Estimated by a model fitted to DFT

With ML-r2SCAN+rVV10, we obtain for P-6m2 ZrTe(10-11) on P63/mmc Li3P(0001) (remark: this method failed a lab check: work of separation) a work of separation of 1 J/m².
With ML-r2SCAN+rVV10, we obtain for P-6m2 NbN(10-10) on F-43m InP(100) (remark: this method failed a lab check: work of separation) a work of separation of 1.25 J/m².
With ML-r2SCAN+rVV10, we obtain for lutetium niobate (110) grown on beryllium oxide (11-20) a work of separation of 1.07 J/m².
Calculations on YPt₃ (100) grown on Y₃Ge₅ (001) with ML-r2SCAN+rVV10 yield a work of separation of 4.49 J/m².
With ML-r2SCAN+rVV10, we obtain for Cr₃C (010) grown on titanium diboride (0001) a work of separation of 6.82 J/m².
Calculations on copper (111) grown on Ba₄As₂O (110) with ML-r2SCAN+rVV10 (remark: this method failed a lab check: work of separation) yield a work of separation of 0.9 J/m².
Calculations on holmium monosulfide (100) grown on tantalum hemicarbide (0001) with ML-r2SCAN+rVV10 yield a work of separation of 2.36 J/m².
With ML-r2SCAN+rVV10, we obtain for nickel monosilicide (001) grown on aluminum nitride (11-20) (remark: this method failed a lab check: work of separation) a work of separation of 2.47 J/m².
With ML-r2SCAN+rVV10, we obtain for LiPd (10-11) grown on copper (110) a work of separation of 2.67 J/m².
With ML-r2SCAN+rVV10, we obtain for Fm-3m NdSe(100) on I4/mmm TiGa3(112) a work of separation of 1.53 J/m².
Calculations on zirconium monogermanide (010) grown on platinum (111) with ML-r2SCAN+rVV10 yield a work of separation of 4.37 J/m².
With ML-r2SCAN+rVV10, we obtain for manganese antimonide (10-11) grown on niobium carbide (100) a work of separation of 1.58 J/m².
Calculations on magnesium selenide (100) grown on La₃TaO₇ (001) with ML-r2SCAN+rVV10 yield a work of separation of 1.07 J/m².
With ML-r2SCAN+rVV10, we obtain for tin dioxide (110) grown on potassium peroxide (010) a work of separation of 0.84 J/m².
Calculations on a copper (001) coating on Y-terminated aluminium diboride-type yttrium diboride (11−21) with ML-r2SCAN+rVV10 (remark: this method has passed no lab check, and failed one on pairs that react) yield a work of separation of 2.73 J/m².
With ML-r2SCAN+rVV10, we obtain for copper (110) grown on ruthenium aluminide (100) a work of separation of 4.05 J/m².
Calculations on cobalt distannide (110) grown on aluminum tantalate (010) with ML-r2SCAN+rVV10 (remark: this method failed a lab check: work of separation) yield a work of separation of 0.61 J/m².
Calculations on V₃Sb (100) grown on thorium (100) with ML-r2SCAN+rVV10 yield a work of separation of 2.95 J/m².
Calculations on P6/mmm TaB2(10-11) on Fm-3m HfB12(110) with ML-r2SCAN+rVV10 yield a work of separation of 3.36 J/m².
With ML-r2SCAN+rVV10, we obtain for YPt₃ (111) grown on vanadium nitride (100) a work of separation of 2.22 J/m².
Calculations on Fm-3m ErAs(100) on Pm-3m CsAu(110) with ML-r2SCAN+rVV10 (remark: this method failed a lab check: work of separation) yield a work of separation of 0.64 J/m².
With ML-r2SCAN+rVV10, we obtain for rhombohedral germanium telluride (11-20) grown on calcium tungstate (101) a work of separation of 0.42 J/m².
Calculations on P-4m2 AlInAs2(100) [zincblende (110)] on P21/c SrBiO3(011) with ML-r2SCAN+rVV10 yield a work of separation of 1.48 J/m².
Calculations on bismuth (01-12) grown on bismuth dioxide (11-1) with ML-r2SCAN+rVV10 (remark: this method failed a lab check: work of separation) yield a work of separation of 1.01 J/m².